# Learned estimates of DFT results for materials that may not exist (not simulated directly)

With ML-r²SCAN+rVV10, we obtain for the (110) surface of AgAlGeSe4 (I-4) a valence band maximum below the vacuum level of 5.97 eV.
Calculations on the (100) surface of Li2CaSiSe4 (I-42m) with ML-r²SCAN+rVV10 yield a valence band maximum below the vacuum level of 6.42 eV.
Calculations on Cs2Sb3PO9(1 1 2) (Cmcm) with ML-r2SCAN yield a valence band maximum below the vacuum level of 4.98 eV.
With ML-r2SCAN, we obtain for HBO2(1 1 -1) (C2/m) a valence band maximum below the vacuum level of 8.30 eV.
Calculations on SrCd2Sb2(10-11) (P-3m1) with ML-r²SCAN+rVV10 yield a valence band maximum below the vacuum level of 4.01 eV.
Calculations on SrMg9Cr8O28(10-11) (R3m) with ML-r²SCAN+U yield a valence band maximum below the vacuum level of 5.24 eV.
Calculations on BeCN2(0 0 1) (I-4m2) with ML-r²SCAN+rVV10 yield a valence band maximum below the vacuum level of 5.91 eV.
With ML-r2SCAN, we obtain for Mg3PAs(1 1 0) (Pm-3m) a valence band maximum below the vacuum level of 3.63 eV.